Within ML-r²SCAN+rVV10, ZnO(110) [Pmn2₁, no. 31] (from the bulk band edges) is found to have an E_vac − E_VBM of 6.20 eV.

titanium disilicide (111) (Fddd) on top of orthorhombic Nb₅B₆(010) was studied in ML-r²SCAN+rVV10 (remark: this method failed a lab check), where its separation work equals 4.25 J/m^2.

a largely disordered W₃Al electrode on a-Al₂O₃ was studied in ML-r²SCAN (remark: a learned potential made the glass; this method failed a lab check), where its Φ_m,eff equals 4.08 eV.

the aluminum antimonide/Ga₀.₂₅Al₀.₇₅Sb heterojunction (substrate: InAs(110)) was studied in ML-HSE06 + SOC (remark: this method failed a lab check), where its conduction band discontinuity ΔE_c (positive if higher in Al₀.₇₅Ga₀.₂₅Sb) equals 0.00 eV.

Within ML-HSE06, amorphous gallium scandium oxynitride (Sc/(Ga+Sc) = 0.16, N/(N+O) = 0.16) (remark: a learned potential made the glass) is found to have a predicted electronic gap counting tail states of 3.61 eV.

Within ML-r²SCAN+rVV10 with HSE06 band edges, antimony(0001) on zinc fluoride (110) is found to have a Φ_Bn of 0.85 eV.

Within ML-r²SCAN, a neutral F vacancy in La6Nd2O10NF [P2/m] (F-rich) is found to have a ΔE_f of 6.39 eV.

A neutral Ag-site vacancy (VAg) in BaAgCuSiTe₄ [Cc, no. 9] (Ag-rich growth conditions) was studied in ML-r²SCAN, where its ΔE_f equals 0.17 eV.

A neutral F vacancy in CaCdBe(SO4)F4 [P-1] (F-rich) was studied in ML-r²SCAN+rVV10, where its ΔE_f equals 5.35 eV.

Rb₂HgS₂(213) [I4/mmm, no. 139] was studied in an ML model of the study of adsorption in HSE06 (starting from r²SCAN's structures), where its adsorption energy E_ads of H at the HSE06 level equals 0.81 eV.

Within ML-HSE06 on a learned potential's paths, migration of the Rb vacancy in Rb₃BaYZrSb₄ [C2/c, no. 15] (ion charge: 3, path: the easiest) is found to have a migration barrier of 0.45 eV.

aluminum(001) on niobium pentoxide (100) was studied in ML-r²SCAN+rVV10 with HSE06 band edges, where its Φ_Bn equals 0.32 eV.

Within an ML model of a dielectric-dependent hybrid + SOC, the Bi₀.₅La₀.₅LuO₃/Pb₀.₅Sr₀.₅HfO₃ heterojunction (substrate: Sr₀.₅Pb₀.₅HfO₃(001)) (remark: this method failed a lab check) is found to have a conduction band discontinuity ΔE_c (positive if higher in Sr₀.₅Pb₀.₅HfO₃) of 0.29 eV.

amorphous Si82B18 oxynitride with 20% N was studied in ML-r²SCAN+rVV10 (remark: a learned potential made the glass), where its mass density equals 2.29 g/cm³.

YIr4P3Ba9 [R3] was studied in ML-r²SCAN+rVV10, where its bulk modulus K equals 39.3 GPa.

an orthorhombic potassium niobate (010)/pyrochlore lanthanum stannate (100) heterostructure was studied in ML-r²SCAN+rVV10 with HSE06 band edges, where its valence band discontinuity ΔE_v (positive if higher in KNbO₃) equals -0.31 eV.